Values estimated by a neural network.

[ML-r2SCAN with HSE06 band edges] CdGeAsP in I2₁2₁2₁, O_As, growth conditions giving the lowest defect formation energy (remark: further charges may be stable): formation energy with Fermi level in mid gap = 1.95 eV
[an ML model of the study of a defect (r2SCAN+rVV10, against HSE06's band edges)] ordered In₀.₇₅Al₀.₂₅As in P4̄3m, Hᵢ (remark: further charges may be stable): defect's formation energy in mid-gap, under the growth that favours it = 1.75 eV
[an ML model of the study of a defect (r2SCAN, against HSE06's band edges)] Mo₃Zn₂O₈ in P6₃mc, Sn_Mo (remark: further charges may be stable): defect's formation energy in mid-gap, under the growth that favours it = 2.19 eV
[ML-r2SCAN+rVV10 with HSE06 band edges] TiAg₂SrS₄ in I222, Va_S, growth conditions giving the lowest defect formation energy (remark: further charges may be stable): formation energy with Fermi level in mid gap = 1.92 eV
[ML-r2SCAN with HSE06 band edges] C₂₆H₂₀N₂O₈ in P1̄, Va_O, growth conditions giving the lowest defect formation energy (remark: further charges may be stable): formation energy with Fermi level in mid gap = 0.75 eV
[an ML model of the study of a defect (r2SCAN+rVV10, against HSE06's band edges)] Ga7Te10 in R32, F on Te's site (remark: further charges may be stable): defect's formation energy in mid-gap, under the growth that favours it = 1.47 eV
[an ML model of the study of a defect (r2SCAN+rVV10, against HSE06's band edges)] Te in P3121, interstitial H (remark: further charges may be stable): defect's formation energy in mid-gap, under the growth that favours it = 1.69 eV
[ML-r2SCAN with HSE06 band edges] ordered In₀.₂₅Al₀.₇₅As in P4̄3m, Sn_In, growth conditions giving the lowest defect formation energy (remark: further charges may be stable): formation energy with Fermi level in mid gap = 0.10 eV
[ML-r2SCAN with HSE06 band edges] MgO, Li_Mg, growth conditions giving the lowest defect formation energy (remark: further charges may be stable): formation energy with Fermi level in mid gap = -0.83 eV
[ML-r2SCAN+rVV10 with HSE06 band edges] beta-ThCl₄, La_Th, growth conditions giving the lowest defect formation energy (remark: further charges may be stable): formation energy with Fermi level in mid gap = 0.08 eV
[ML-r2SCAN+rVV10 with HSE06 band edges] UTl₂S₃ in P2₁/m, U_Tl, growth conditions giving the lowest defect formation energy (remark: further charges may be stable): formation energy with Fermi level in mid gap = 1.22 eV
[ML-r2SCAN+rVV10 with HSE06 band edges] Li2Tl2ThS4 in C2/m, Zn on Tl's site, in the growth that favours it most (remark: further charges may be stable): formation energy with Fermi level in mid gap = 1.10 eV
[ML-r2SCAN with HSE06 band edges] CeO₂ in Fm3̄m, Cl_O, growth conditions giving the lowest defect formation energy (remark: further charges may be stable): formation energy with Fermi level in mid gap = 1.50 eV
[ML-r2SCAN with HSE06 band edges] TaTlS₃ in Pnma, Pt_Tl, growth conditions giving the lowest defect formation energy (remark: further charges may be stable): formation energy with Fermi level in mid gap = 1.16 eV
[ML-r2SCAN with HSE06 band edges] PtSi₃O₈ in P3₂21, Oᵢ, growth conditions giving the lowest defect formation energy (remark: further charges may be stable): formation energy with Fermi level in mid gap = 2.62 eV
[ML-r2SCAN with HSE06 band edges] SnZnP₂ in I4̄2d, Al_Sn, growth conditions giving the lowest defect formation energy (remark: further charges may be stable): formation energy with Fermi level in mid gap = -0.03 eV
[ML-r2SCAN with HSE06 band edges] ferroelectric orthorhombic HfO₂, Hfᵢ, growth conditions giving the lowest defect formation energy (remark: further charges may be stable): formation energy with Fermi level in mid gap = 2.64 eV
[ML-r2SCAN with HSE06 band edges] ZnMgNa₂P₂ in P6̄m2, vanadium substitutional on P, growth conditions giving the lowest defect formation energy (remark: further charges may be stable): formation energy with Fermi level in mid gap = 2.51 eV
[ML-r2SCAN+rVV10 with HSE06 band edges] SnIn₂MgAs₄ in I4̄2m, Se_As, growth conditions giving the lowest defect formation energy (remark: further charges may be stable): formation energy with Fermi level in mid gap = 0.49 eV
[ML-r2SCAN with HSE06 band edges] AsInO₃ in Pna2₁, Oᵢ, growth conditions giving the lowest defect formation energy (remark: further charges may be stable): formation energy with Fermi level in mid gap = 1.63 eV
[ML-r2SCAN+rVV10 with HSE06 band edges] Te2MoO7 in Pmn21, interstitial O, in the growth that favours it most (remark: further charges may be stable): formation energy with Fermi level in mid gap = 2.03 eV
[ML-r2SCAN+rVV10 with HSE06 band edges] MgCa₂As₂ in Cmc2₁, Li_Ca, growth conditions giving the lowest defect formation energy (remark: further charges may be stable): formation energy with Fermi level in mid gap = 0.56 eV
[ML-r2SCAN with HSE06 band edges] orthorhombic SnCaO₃, Er_Ca, growth conditions giving the lowest defect formation energy (remark: further charges may be stable): formation energy with Fermi level in mid gap = -1.12 eV
[an ML model of the study of a defect (r2SCAN, against HSE06's band edges, with one trapped carrier's self-interaction removed)] NbLuO₄ in P2/c, Zr_Nb (remark: further charges may be stable): defect's formation energy in mid-gap, under the growth that favours it = -0.23 eV
[ML-r2SCAN+rVV10 with HSE06 band edges] BiSbSe₃ in Pnma, Be_Bi, growth conditions giving the lowest defect formation energy (remark: further charges may be stable): formation energy with Fermi level in mid gap = 0.89 eV
[ML-r2SCAN+rVV10 with HSE06 band edges] TlSbS₂ in R3̄, Va_Sb, growth conditions giving the lowest defect formation energy (remark: further charges may be stable): formation energy with Fermi level in mid gap = 0.54 eV
[ML-r2SCAN+rVV10 with HSE06 band edges] Mg₄RaBa₃Ge₂Se₄ in C2, Va_Ba, growth conditions giving the lowest defect formation energy (remark: further charges may be stable): formation energy with Fermi level in mid gap = 1.49 eV
[ML-r2SCAN+rVV10 with HSE06 band edges] CaHgMg₂Te₄ in I4̄2m, Va_Hg, growth conditions giving the lowest defect formation energy (remark: further charges may be stable): formation energy with Fermi level in mid gap = 1.65 eV
[ML-r2SCAN with HSE06 band edges] MgZn2S3 in Imm2, F on S's site, in the growth that favours it most (remark: further charges may be stable): formation energy with Fermi level in mid gap = 1.19 eV
[ML-r2SCAN with HSE06 band edges] Ca₅Sr₂Ba₃Si₅ in Pm, La_Ca, growth conditions giving the lowest defect formation energy (remark: further charges may be stable): formation energy with Fermi level in mid gap = -0.11 eV
[ML-r2SCAN with HSE06 band edges] CdAg₂SiTeSe₃ in Cm, Va_Ag, growth conditions giving the lowest defect formation energy (remark: further charges may be stable): formation energy with Fermi level in mid gap = 0.01 eV
[ML-r2SCAN with HSE06 band edges] SnBeF₆ in R3̄, Pr_Sn, growth conditions giving the lowest defect formation energy (remark: further charges may be stable): formation energy with Fermi level in mid gap = 1.64 eV